Estimates, from a fitted model

# ML-estimated volume per atom [Å³/atom]; ML-estimated Debye temperature [K]
LiNi2Rh 11.78 383
B6H2IBrO2 15.83 257
Rh4Bi2SO2F12 13.19 259
C2Cs2Te 33.5 128
La2AlSbO7 12.60 496
H10PtC6Br2O2 11.64 214
O4SbSm (P2_1/c, No. 14) 13.11 432
KLaH2O3 13.12 312
ZrAs2C4N2Cl2O6 19.68 214
MgAg3B2IO8 12.74 286
Zn3Ge2Ru2 14.99 336
NbCo2H 10.12 490
Sc0.37Ta1.63N1.96O0.04 10.69 470
H12C5SO2 8.90 282
Ir0.55Pd0.45O2 11.04 384
EuCs6Si6N4 (C2/c, No. 15) 28.7 170